ML estimates for real and hypothetical materials (not calculations)

crystal	symmetry	theory	remark	result
monoclinic Cs$_4$K$_6$Nb$_5$Br$_{18}$Cl$_{12}$	P2$_1$/c	ML-r²SCAN+rVV10	-	electron effective mass 8.7 m₀
amorphous Al$_{0.6}$Si$_{0.36}$Sc$_{0.04}$O$_{1.35}$N$_{0.22}$	-	ML-r²SCAN+rVV10	a learned potential made the glass	elastic modulus (E) 135 GPa